Machine-learning estimates, not calculations

Q: What does ML-estimated HSE06 give for migration of the Co_C–V_C pair in 4H-carborundum (space group P63mc) (+2 charge state)?
A: The migration barrier is 5.06 eV.